Machine-learning estimates, not calculations

compound, functional, separation work [J/m2]
CuGaSe2(110) grown on Sr2PdO3(001), ML-predicted r²SCAN+rVV10, 0.6